compound; space group; system; theory; work function [eV]
Sr2TaS4; I4/mmm; (101) surface; ML-r2SCAN+rVV10; 3.7
(011) orthorhombic Sc2NiPdGa4 surface; Amm2, no. 38; -; ML-r2SCAN+rVV10; 4.0